At the ML-DFT-r2SCAN level, LaFeNiN (P4/nmm) shows an elastic stiffness constant C$_{13}$ of 81 GPa.